Compound	Space group	System	Theory	Remark	Result
ScRh on InGaP2(110)	-	-	ML-r²SCAN with HSE06 band edges	this method failed a lab check	n-type Schottky barrier height 0.65 eV
Ni4FeSbTe2	Pc	-	ML-DFT-r2SCAN	-	plasma frequency ω_p 2.79 eV
PtAs2	Pa-3	(100) surface	ML-r²SCAN+rVV10	-	IP 5.31 eV
amorphous Sb12Ge14Te64S10	-	-	an ML model of a learned potential	-	density 5.35 g/cc